# Surrogate-model predictions for possibly hypothetical materials

[ML-r2SCAN+D3] amorphous As-Ge-Si-S (28 at.% Ge, 11 at.% Si and 9 at.% S, balance As) (remark: a learned potential made the glass): predicted band gap E_g excluding band-tail states = 1.35 eV